Machine-learning estimates, not calculations

[ML-estimated HSE06] theta-Al2O3, C_O-Na_Al pair (remark: shallow levels aren't counted): (-2/-3) level measured from the valence band maximum = 5.18 eV
[estimated HSE06] HfO2 [Pca21], complex of substitutional W on the Hf site and an empty Hf lattice site at nearest-neighbour separation (remark: shallow levels aren't counted): transition level above valence band (+2/+1) = 0.96 eV